These calculated values have been blurred a little, so none is exact

* diamond-cubic Ge (Fd-3m), S substituting for Ge adjacent to a single Bi atom replacing Ge: approximate HSE06 binding energy for Bi_Ge(+1) + S_Ge(0) → Bi_Ge–S_Ge(+1) 1.03 eV
* cubic BAs (F-43m), nearest-neighbor pair of a V_As vacancy and Be replacing a B atom: approximate HSE06 (remark: Be_B–v_As can rearrange into a lower defect; v_As(0) can rearrange into a lower defect) E_B (neutral) 2.51 eV
* 2H-MoS2, P on S's site next to Ti on Mo's site: approximate HSE06 fixed-charge binding energy (q = -2) -0.54 eV
* wurtzite BeO, vacant oxygen site beside an oxygen vacancy: approximate HSE06 (remark: v_O–v_O(+4) may not be converged) binding energy (positive if they attract) (Fermi level at the valence band's top) -2.17 eV
* zinc-blende GaAs, substitutional Zn on the Ga sublattice beside substitutional Si on the Ga sublattice: approximate HSE06 binding energy of the neutral pair 1.66 eV
* SiGe, ordered as zinc blende (the real alloy is random), H_i interstitial beside P in place of one Si atom: approximate HSE06 (remark: P_Si(+1) can rearrange into a lower defect) binding energy of the neutral pair 1.42 eV
* silicon, C on Si's site next to interstitial Ni: approximate HSE06 binding energy of the neutral pair -0.27 eV
* 4H-SiC (P63mc), substitutional vanadium impurity at the Si site adjacent to H at an interstitial site: approximate DFT-HSE06 binding energy (positive if they attract) (Fermi level at the conduction band's bottom) 0.53 eV
* α-quartz SiO2, Na interstitial and a single Mg atom replacing Si side by side: approximate HSE06 (remark: the host may rearrange around Mg_Si(0)) binding energy, neutral complex from neutral partners 6.92 eV
* bixbyite In2O3, Si_In substitution paired with substitutional zinc on the indium sublattice: approximate HSE06 binding energy with the Fermi level at the conduction band's bottom 0.81 eV
* wurtzite ZnO (P63mc), Sn_Zn substitutional defect with a vacant Zn site as its nearest neighbour: approximate HSE06 association energy for Sn_Zn(+2) + v_Zn(0) → Sn_Zn–v_Zn(+2) 1.36 eV
* monoclinic Ga2O3, single Be atom replacing Ga next to a single Be atom replacing Ga: approximate HSE06 binding energy for all-neutral constituents -0.11 eV
* zinc-blende InP, substitutional C on the P site immediately neighbouring the Sn_In substitutional defect: approximate HSE06 binding energy (positive if they attract) (between neutral defects) 1.98 eV
* monoclinic HfO2, complex of a single Nb atom replacing Hf and substitutional Zr on the Hf site at nearest-neighbour separation: approximate HSE06 pair binding energy for a Fermi level at the conduction band's bottom 0.34 eV
* wurtzite GaN (P63mc), interstitial Ga adjacent to substitutional Sc on the Ga site: approximate HSE06 (remark: Sc_Ga–Ga_i(+1) has rearranged away from the named sites) fixed-charge binding energy for Sc_Ga(0) + Ga_i(+1) → Sc_Ga–Ga_i(+1) 0.45 eV
* wurtzite AlN, nearest-neighbor pair of Hf at an Al site and a Be_Al substitution: approximate HSE06 binding energy (positive if they attract) (Fermi level at the conduction band's bottom) -0.04 eV
* hexagonal La2O3, one O atom in an interstitial position adjacent to the O_i defect: approximate HSE06 binding energy (Fermi level at mid-gap) 0.52 eV
* rutile SnO2, In_Sn-Nb_Sn complex: approximate HSE06 energy gain upon In_Sn(0) + Nb_Sn(+1) → In_Sn–Nb_Sn(+1) 0.64 eV
* tetragonal SrTiO3, Mg replacing a Ti atom next to Nb replacing a Ti atom: approximate HSE06 (remark: sensitive to the host's soft mode; the perfect host can distort, which the reference lacks; the host may rearrange around Mg_Ti(0)) binding energy in the neutral charge state 2.13 eV
* α-Al2O3, N_O-H_i complex: approximate HSE06 (remark: N_O–H_i(+4) may not be converged; the host may rearrange around N_O–H_i(+4)) pair binding energy (N_O(+3) + H_i(+1) → N_O–H_i(+4)) -0.75 eV
* crystalline InGaZnO4, with Ga and Zn ordered in rows, complex of Ga replacing a Zn atom and an O_i interstitial: approximate HSE06 fixed-charge binding energy (q = +1) -0.08 eV
* zircon-type ZrSiO4, Al_Si-V_O complex: approximate HSE06 complex binding energy, Al_Si(-1) + v_O(-1) → Al_Si–v_O(-2) -0.53 eV
* HfZrO4 (Pc), 1NN complex of a single H interstitial with W substituting for Hf, an ordered alloy: approximate HSE06 reaction energy gain for W_Hf(+2) + H_i(+1) → W_Hf–H_i(+3) 0.04 eV
* cubic Y2O3, Si_Y substitution beside germanium replacing an yttrium atom: approximate HSE06 neutral complex dissociation energy 3.18 eV
* c-BN, complex of Mg at a site normally held by B and the S-on-N substitution at nearest-neighbour separation: approximate HSE06 stabilization energy of the pair in Mg_B(0) + S_N(+1) → Mg_B–S_N(+1) -0.5 eV
* C-type Sc2O3, substitutional silicon on the scandium sublattice paired with a V_Sc vacancy: approximate HSE06 defect-pair binding energy for Si_Sc(-1) + v_Sc(-3) → Si_Sc–v_Sc(-4) -0.11 eV
* α-quartz GeO2 (P3121), Hf_Ge substitutional defect adjacent to interstitial H: approximate HSE06 equilibrium binding energy at the host's own trapped hole's level 0.12 eV
* cuprite Cu2O, nearest-neighbor pair of Zn substituting for Cu and Mg in place of one Cu atom: approximate HSE06 (remark: the host may rearrange around Mg_Cu–Zn_Cu(0)) binding energy (positive if they attract) (between neutral defects) 1.06 eV
* rhombohedral LaAlO3, one Sr atom in place of a host La atom with a single F atom replacing O as its nearest neighbour: approximate HSE06 association energy for F_O(+1) + Sr_La(-1) → F_O–Sr_La(0) 0.18 eV
* monoclinic ZrO2, Ca on Zr's site next to Sr on Zr's site: approximate HSE06 binding energy (positive if they attract) (Ca_Zr(-2) + Sr_Zr(-2) → Ca_Zr–Sr_Zr(-4)) -0.59 eV
* MgO (Fm-3m), F occupying one O site adjacent to the Ti-on-Mg substitution: approximate HSE06 binding energy of the pair in charge state +1 -0.49 eV
* zinc-blende GaP, Cd_Ga-Zn_Ga complex: approximate HSE06 binding energy of the complex formed via Cd_Ga(-1) + Zn_Ga(-1) → Cd_Ga–Zn_Ga(-2) -0.27 eV